Approximate values from a learned model for materials that may not exist (not simulated directly):

ML-r2SCAN+rVV10 run on In(001)/single-layer GaTe contact finished: unrelaxed work of separation = 0.31 J/m²
ML-DFT-r2SCAN run on Pd5RbP3 (#63) finished: resistivity at 300 K = 77 μΩ cm
ML-r2SCAN+rVV10 run on BiMg2LiTe (#24) finished: hole mass = 0.68 m_e
ML-HSE06+SOC run on interface of In0.9375Ga0.0625As with In0.75Al0.25P, pseudomorphic on InP(001) (remark: this method failed a lab check) finished: electron barrier from the first layer into the second = 0.81 eV
ML-r2SCAN+rVV10 run on CrClF6 (#4) finished: hole mass = 27.4 m_e
ML-PBE0 run on SHfO3 (#221) (remark: without LO-TO splitting) finished: top optical phonon = 819 cm⁻¹
ML-DFT-r2SCAN run on BYF (BaY2F8) (#12) finished: mean lattice thermal conductivity with one isotope of each element at 300 K by the Boltzmann equation in r2SCAN = 2.78 W/(m K)
ML-DFT-HSE06 run on VSnTlCl6 (#149) finished: estimated band gap = 1.67 eV
an ML model of a learned potential run on a-Si0.38Sr0.35Ti0.27O0.91N0.49 finished: density = 3.75 g/cm³
ML-DFT-r2SCAN run on Hg6MgCa2O9 (#5) finished: estimated band gap = 1.96 eV
ML-r2SCAN+U and HSE06 run on NiSc2O5 (#15) finished: static permittivity = 17.6
ML-r2SCAN+rVV10 with HSE06 band edges run on I-42d ZnGeP2(100) on Immm LiC(112), fit 3 finished: valence offset (film less substrate) = 2.74 eV
ML-DFT-r2SCAN run on RuTa3Nb2 (#194) finished: plasma frequency = 3.73 eV
ML-DFT-r2SCAN run on Ca2NaN (#164), neutral nitrogen monovacancy, N-rich finished: defect formation energy = 2.79 eV
ML-DFT-r2SCAN run on MnCrCu5Se8 (C2/m) finished: plasma frequency = 2.25 eV
ML-r2SCAN+rVV10 run on Al(100)/single-layer ZrSe3 contact finished: unrelaxed work of separation = 1.03 J/m²